Surrogate-model predictions

[surrogate HSE06 hybrid DFT] HfO2 [Pca21], vacancy of Hf next to interstitial O (remark: shallow levels aren't counted): transition level (2+/0) above E_v = 1.09 eV